Estimates, from a fitted model

The ML-estimated longitudinal velocity of KSb₄Te₆ is close to 3.04 km/s.
The ML-estimated work function of K2AlGeTe4 is close to 4.63 electron volts.
The ML-estimated modulus of compression of LaBi₂ is close to 53 GPa.
The ML-estimated lattice parameter c of YbPSe4 (I41/acd) is close to 11.73 Å.